{"compound": "interface of InₓGa₁₋ₓAs (x = 0.5625) with InₓAl₁₋ₓAs (x = 0.875) grown on InP(001)", "method": "ML-HSE06 + SOC", "remark": "this method failed a lab check", "electron barrier from the first layer into the second [eV]": 0.03}
{"compound": "interface of GaAs₁₋ₓPₓ (x = 0.125) with Zn₀.₅Cd₀.₅S₀.₁₂₅Se₀.₆₂₅Te₀.₂₅ grown on InP(001)", "method": "ML-HSE06 + SOC", "remark": "this method failed a lab check", "electron barrier from the first layer into the second [eV]": 0.03}
{"compound": "interface of ZnS₁₋ₓSeₓ (x = 0.25) with Al₀.₂₅Ga₀.₇₅As₀.₀₆₂₅P₀.₉₃₇₅ grown on GaAs(001)", "method": "ML-HSE06 + SOC", "remark": "this method failed a lab check", "electron barrier from the first layer into the second [eV]": -0.09}
{"compound": "interface of AlAs₁₋ₓSbₓ (x = 0.75) with AlAs₁₋ₓSbₓ (x = 0.1875) grown on GaAs₀.₈₇₅Sb₀.₁₂₅(001)", "method": "ML-HSE06 + SOC", "remark": "this method failed a lab check", "electron barrier from the first layer into the second [eV]": 0.03}